# Learned estimates of DFT results for materials that may not exist (not calculations)

Calculations on the Ge/Sn₀.₆₈₇₅Ge₀.₃₁₂₅ heterojunction on Si₀.₆₈₇₅Ge₀.₃₁₂₅(001) with ML-HSE06 with spin–orbit coupling (remark: this method failed a lab check) yield a conduction-band edge of Sn₀.₆₈₇₅Ge₀.₃₁₂₅ above that of Ge of -0.3 eV. Calculations on the Al₀.₅₆₂₅Ga₀.₄₃₇₅As/Al₀.₃₇₅Ga₀.₆₂₅P₀.₆₈₇₅Sb₀.₃₁₂₅ heterojunction on In₀.₂₅Al₀.₇₅Sb(001) with ML-HSE06 with spin–orbit coupling (remark: this method failed a lab check) yield a conduction-band edge of Al₀.₃₇₅Ga₀.₆₂₅P₀.₆₈₇₅Sb₀.₃₁₂₅ above that of Al₀.₅₆₂₅Ga₀.₄₃₇₅As of -0.1 eV. Calculations on the In₀.₆₈₇₅Al₀.₃₁₂₅As/In₀.₅Al₀.₅As₀.₅Sb₀.₅ heterojunction on GaAs(001) with ML-HSE06 with spin–orbit coupling (remark: this method failed a lab check) yield a conduction-band edge of In₀.₅Al₀.₅As₀.₅Sb₀.₅ above that of In₀.₆₈₇₅Al₀.₃₁₂₅As of 0.3 eV. With ML-HSE06 with spin–orbit coupling, we obtain for the In₀.₁₈₇₅Al₀.₀₆₂₅Ga₀.₇₅As/In₀.₀₆₂₅Al₀.₉₃₇₅As₀.₄₃₇₅P₀.₅₆₂₅ heterojunction on In₀.₂₅Al₀.₇₅As(001) (remark: this method failed a lab check) a conduction-band edge of In₀.₀₆₂₅Al₀.₉₃₇₅As₀.₄₃₇₅P₀.₅₆₂₅ above that of In₀.₁₈₇₅Al₀.₀₆₂₅Ga₀.₇₅As of 0.2 eV. With ML-HSE06 with spin–orbit coupling, we obtain for the In₀.₈₁₂₅Al₀.₁₈₇₅As₀.₅₆₂₅P₀.₄₃₇₅/Zn₀.₉₃₇₅Cd₀.₀₆₂₅Te heterojunction on InP(001) (remark: this method failed a lab check) a conduction-band edge of Zn₀.₉₃₇₅Cd₀.₀₆₂₅Te above that of In₀.₈₁₂₅Al₀.₁₈₇₅As₀.₅₆₂₅P₀.₄₃₇₅ of 1.1 eV. Calculations on the ZnS₀.₁₈₇₅Te₀.₈₁₂₅/Zn₀.₄₃₇₅Mg₀.₅₆₂₅Se heterojunction on InP(001) with ML-HSE06 with spin–orbit coupling (remark: this method failed a lab check) yield a conduction-band edge of Zn₀.₄₃₇₅Mg₀.₅₆₂₅Se above that of ZnS₀.₁₈₇₅Te₀.₈₁₂₅ of -0.3 eV. With ML-HSE06 with spin–orbit coupling, we obtain for the GaAs₀.₅₆₂₅P₀.₄₃₇₅/Al₀.₈₁₂₅Ga₀.₁₈₇₅As heterojunction on GaAs(110) (remark: this method failed a lab check) a conduction-band edge of Al₀.₈₁₂₅Ga₀.₁₈₇₅As above that of GaAs₀.₅₆₂₅P₀.₄₃₇₅ of 0.0 eV. Calculations on In0.75Ga0.25As/AlAs0.5Sb0.5 on InP(001) with ML-HSE06 with spin–orbit coupling (remark: this method failed a lab check) yield a conduction-band edge of AlAs₀.₅Sb₀.₅ above that of In₀.₇₅Ga₀.₂₅As of 1.0 eV. Calculations on ZnTe/GaP0.125Sb0.875 on GaSb(001) with ML-HSE06 with spin–orbit coupling (remark: this method failed a lab check) yield a conduction-band edge of GaP₀.₁₂₅Sb₀.₈₇₅ above that of ZnTe of -0.7 eV. Calculations on the In₀.₂₅Ga₀.₇₅Sb/In₀.₂₅Al₀.₄₃₇₅Ga₀.₃₁₂₅As₀.₃₁₂₅Sb₀.₆₈₇₅ heterojunction on InAs(001) with ML-HSE06 with spin–orbit coupling (remark: this method failed a lab check) yield a conduction-band edge of In₀.₂₅Al₀.₄₃₇₅Ga₀.₃₁₂₅As₀.₃₁₂₅Sb₀.₆₈₇₅ above that of In₀.₂₅Ga₀.₇₅Sb of 0.1 eV. With ML-HSE06 with spin–orbit coupling, we obtain for the ZnTe/Hg₀.₃₇₅Cd₀.₅₆₂₅Mg₀.₀₆₂₅S₀.₃₇₅Se₀.₃₇₅Te₀.₂₅ heterojunction on MgTe(001) (remark: this method failed a lab check) a conduction-band edge of Hg₀.₃₇₅Cd₀.₅₆₂₅Mg₀.₀₆₂₅S₀.₃₇₅Se₀.₃₇₅Te₀.₂₅ above that of ZnTe of -1.3 eV. With ML-HSE06 with spin–orbit coupling, we obtain for the Ge/Si₀.₂₈₁₂₅Ge₀.₇₁₈₇₅ heterojunction on Si₀.₅Ge₀.₅(001) (remark: this method failed a lab check) a conduction-band edge of Si₀.₂₈₁₂₅Ge₀.₇₁₈₇₅ above that of Ge of -0.1 eV. Calculations on the AlSb/In₀.₉₃₇₅Ga₀.₀₆₂₅As heterojunction on InP(001) with ML-HSE06 with spin–orbit coupling (remark: this method failed a lab check) yield a conduction-band edge of In₀.₉₃₇₅Ga₀.₀₆₂₅As above that of AlSb of -1.0 eV. With ML-HSE06 with spin–orbit coupling, we obtain for the Si/Si₀.₉₀₆₂₅Ge₀.₀₆₂₅Sn₀.₀₃₁₂₅ heterojunction on Si₀.₇₅Ge₀.₂₅(001) (remark: this method failed a lab check) a conduction-band edge of Si₀.₉₀₆₂₅Ge₀.₀₆₂₅Sn₀.₀₃₁₂₅ above that of Si of 0.1 eV. With ML-HSE06 with spin–orbit coupling, we obtain for the In₀.₈₇₅Al₀.₁₂₅P/Si₀.₄₃₇₅Ge₀.₅₆₂₅ heterojunction on InP(001) (remark: this method failed a lab check) a conduction-band edge of Si₀.₄₃₇₅Ge₀.₅₆₂₅ above that of In₀.₈₇₅Al₀.₁₂₅P of -0.4 eV. Calculations on the AlAs₀.₅P₀.₅/Al₀.₈₁₂₅Ga₀.₁₈₇₅As heterojunction on InP(001) with ML-HSE06 with spin–orbit coupling (remark: this method failed a lab check) yield a conduction-band edge of Al₀.₈₁₂₅Ga₀.₁₈₇₅As above that of AlAs₀.₅P₀.₅ of 0.3 eV. With ML-HSE06 with spin–orbit coupling, we obtain for In0.75Ga0.25As/InSb on InP(001) (remark: this method failed a lab check) a conduction-band edge of InSb above that of In₀.₇₅Ga₀.₂₅As of 0.5 eV. With ML-HSE06 with spin–orbit coupling, we obtain for GaAs0.6875Sb0.3125/In0.3125Al0.6875P on AlAs(001) (remark: this method failed a lab check) a conduction-band edge of In₀.₃₁₂₅Al₀.₆₈₇₅P above that of GaAs₀.₆₈₇₅Sb₀.₃₁₂₅ of -0.1 eV. Calculations on the Zn₀.₈₇₅Mg₀.₁₂₅Se/Al₀.₅₆₂₅Ga₀.₄₃₇₅As₀.₇₅P₀.₂₅ heterojunction on Si(001) with ML-HSE06 with spin–orbit coupling (remark: this method failed a lab check) yield a conduction-band edge of Al₀.₅₆₂₅Ga₀.₄₃₇₅As₀.₇₅P₀.₂₅ above that of Zn₀.₈₇₅Mg₀.₁₂₅Se of 0.1 eV. With ML-HSE06 with spin–orbit coupling, we obtain for Ge/AlAs0.9375Sb0.0625 on AlP(001) (remark: this method failed a lab check) a conduction-band edge of AlAs₀.₉₃₇₅Sb₀.₀₆₂₅ above that of Ge of -0.4 eV. Calculations on the In₀.₆₂₅Al₀.₃₇₅P/Hg₀.₂₅Zn₀.₂₅Cd₀.₀₆₂₅Mg₀.₄₃₇₅Se heterojunction on In₀.₃₇₅Ga₀.₆₂₅As(001) with ML-HSE06 with spin–orbit coupling (remark: this method failed a lab check) yield a conduction-band edge of Hg₀.₂₅Zn₀.₂₅Cd₀.₀₆₂₅Mg₀.₄₃₇₅Se above that of In₀.₆₂₅Al₀.₃₇₅P of -0.7 eV. Calculations on the In₀.₁₂₅Al₀.₈₇₅As₀.₆₈₇₅P₀.₃₁₂₅/GaAs₀.₅₆₂₅P₀.₄₃₇₅ heterojunction on GaAs₀.₆₂₅P₀.₃₇₅(001) with ML-HSE06 with spin–orbit coupling (remark: this method failed a lab check) yield a conduction-band edge of GaAs₀.₅₆₂₅P₀.₄₃₇₅ above that of In₀.₁₂₅Al₀.₈₇₅As₀.₆₈₇₅P₀.₃₁₂₅ of 0.4 eV. Calculations on Zn0.6875Cd0.3125Se/InP on Zn0.75Cd0.25Se(001) with ML-HSE06 with spin–orbit coupling (remark: this method failed a lab check) yield a conduction-band edge of InP above that of Zn₀.₆₈₇₅Cd₀.₃₁₂₅Se of -0.1 eV. Calculations on the In₀.₃₁₂₅Ga₀.₆₈₇₅As/MgSe heterojunction on Ge₀.₈₇₅Sn₀.₁₂₅(110) with ML-HSE06 with spin–orbit coupling (remark: this method failed a lab check) yield a conduction-band edge of MgSe above that of In₀.₃₁₂₅Ga₀.₆₈₇₅As of 0.9 eV.